{"compound": "interface of Si1−xGex (x = 0.96875) with Si1−xGex (x = 0.8125) grown on In0.25Al0.75P(001)", "method": "ML-HSE06+SOC", "remark": "this method failed a lab check", "valence band offset of the first layer with respect to the second layer [eV]": 0.2}
{"compound": "InP/ZnS0.6875Se0.0625Te0.25 on GaP(110)", "method": "ML-HSE06+SOC", "remark": "this method failed a lab check", "valence band offset of the first layer with respect to the second layer [eV]": 0.5}
{"compound": "interface of In0.875Al0.125As0.25P0.75 with In0.875Al0.125As0.8125P0.1875 grown on In0.5Ga0.5As(001)", "method": "ML-HSE06+SOC", "remark": "this method failed a lab check", "valence band offset of the first layer with respect to the second layer [eV]": -0.3}
{"compound": "interface of InxAl1−xAs (x = 0.5) with InP grown on In0.75Al0.25As(001)", "method": "ML-HSE06+SOC", "remark": "this method failed a lab check", "valence band offset of the first layer with respect to the second layer [eV]": 0.2}
{"compound": "interface of AlN with MgxZn1−xO (x = 0.125) grown on ZnO(0001)", "method": "ML-HSE06+SOC", "remark": "this method failed a lab check", "valence band offset of the first layer with respect to the second layer [eV]": -0.3}
{"compound": "interface of AlAs1−xSbx (x = 0.75) with InxAl1−xAs (x = 0.8125) grown on GaSb(001)", "method": "ML-HSE06+SOC", "remark": "this method failed a lab check", "valence band offset of the first layer with respect to the second layer [eV]": 0.1}
{"compound": "ZnS0.4375Se0.5625/MgS on GaAs(001)", "method": "ML-HSE06+SOC", "remark": "this method failed a lab check", "valence band offset of the first layer with respect to the second layer [eV]": 1.5}
{"compound": "interface of GaAs with Al0.625Ga0.375As0.25P0.75 grown on In0.9375Al0.0625P(110)", "method": "ML-HSE06+SOC", "remark": "this method failed a lab check", "valence band offset of the first layer with respect to the second layer [eV]": 0.5}
{"compound": "interface of In0.875Al0.125As0.1875P0.8125 with InxAl1−xAs (x = 0.875) grown on In0.625Al0.375As(001)", "method": "ML-HSE06+SOC", "remark": "this method failed a lab check", "valence band offset of the first layer with respect to the second layer [eV]": -0.4}
{"compound": "AlP0.5625Sb0.4375/In0.625Al0.375As on GaAs(110)", "method": "ML-HSE06+SOC", "remark": "this method failed a lab check", "valence band offset of the first layer with respect to the second layer [eV]": -0.1}
{"compound": "AlAs/In0.0625Al0.9375As0.3125P0.6875 on GaAs(001)", "method": "ML-HSE06+SOC", "remark": "this method failed a lab check", "valence band offset of the first layer with respect to the second layer [eV]": 0.2}
{"compound": "interface of InxAl1−xAs (x = 0.5) with In0.1875Al0.625Ga0.1875As0.4375Sb0.5625 grown on AlP(110)", "method": "ML-HSE06+SOC", "remark": "this method failed a lab check", "valence band offset of the first layer with respect to the second layer [eV]": -0.6}
{"compound": "interface of In0.3125Ga0.6875As0.8125Sb0.1875 with In0.75Ga0.25As0.6875P0.3125 grown on InAs(001)", "method": "ML-HSE06+SOC", "remark": "this method failed a lab check", "valence band offset of the first layer with respect to the second layer [eV]": 0.3}
{"compound": "interface of CdS1−xTex (x = 0.75) with CdSe1−xTex (x = 0.625) grown on InP(001)", "method": "ML-HSE06+SOC", "remark": "this method failed a lab check", "valence band offset of the first layer with respect to the second layer [eV]": 0.0}
{"compound": "interface of Si1−xGex (x = 0.875) with ZnxCd1−xSe (x = 0.4375) grown on Si0.25Ge0.75(001)", "method": "ML-HSE06+SOC", "remark": "this method failed a lab check", "valence band offset of the first layer with respect to the second layer [eV]": 1.2}
{"compound": "interface of GaAs1−xSbx (x = 0.3125) with InxAl1−xAs (x = 0.5625) grown on GaSb(110)", "method": "ML-HSE06+SOC", "remark": "this method failed a lab check", "valence band offset of the first layer with respect to the second layer [eV]": 0.5}
{"compound": "Al0.3125Ga0.6875As0.125P0.875/AlAs0.25P0.75 on AlP(001)", "method": "ML-HSE06+SOC", "remark": "this method failed a lab check", "valence band offset of the first layer with respect to the second layer [eV]": 0.3}
{"compound": "Si0.625Ge0.375/Si0.96875Sn0.03125 on Ge(110)", "method": "ML-HSE06+SOC", "remark": "this method failed a lab check", "valence band offset of the first layer with respect to the second layer [eV]": 0.1}
{"compound": "interface of In0.125Al0.6875Ga0.1875As with Hg0.1875Zn0.1875Mg0.625S0.625Se0.375 grown on GaAs(110)", "method": "ML-HSE06+SOC", "remark": "this method failed a lab check", "valence band offset of the first layer with respect to the second layer [eV]": 1.3}
{"compound": "ZnSe/In0.0625Al0.625Ga0.3125Sb on InAs(001)", "method": "ML-HSE06+SOC", "remark": "this method failed a lab check", "valence band offset of the first layer with respect to the second layer [eV]": -1.1}
{"compound": "interface of In0.1875Al0.1875Ga0.625As0.3125Sb0.6875 with In0.25Al0.375Ga0.375Sb grown on InAs(110)", "method": "ML-HSE06+SOC", "remark": "this method failed a lab check", "valence band offset of the first layer with respect to the second layer [eV]": -0.2}
{"compound": "InP/AlAs on GaAs(001)", "method": "ML-HSE06+SOC", "remark": "this method failed a lab check", "valence band offset of the first layer with respect to the second layer [eV]": 0.3}
{"compound": "interface of InxGa1−xAs (x = 0.0625) with Al0.125Ga0.875As0.8125Sb0.1875 grown on In0.625Al0.375P(001)", "method": "ML-HSE06+SOC", "remark": "this method failed a lab check", "valence band offset of the first layer with respect to the second layer [eV]": -0.1}
{"compound": "In0.625Al0.375Sb/AlSb on MgTe(110)", "method": "ML-HSE06+SOC", "remark": "this method failed a lab check", "valence band offset of the first layer with respect to the second layer [eV]": 0.2}